Compound; Space group; Case; Functional; Defect formation energy [eV]
Co₂C (dicobalt carbide); #87; point defect V_{C}⁰, in the carbon-rich limit; ML-DFT (r2SCAN); 0.21
Ba2Ra2Mg5As6; P-3m1; neutral As vacancy, As-rich; ML-r²SCAN+rVV10; 3.87
BaZnSe2; P3121; neutral Se vacancy, Se-rich; ML-DFT (r2SCAN); 3.36
Ca3Ga6Fe12Co2O; P3m1; neutral Ga vacancy, Ga-rich; ML-DFT (r2SCAN); 2.28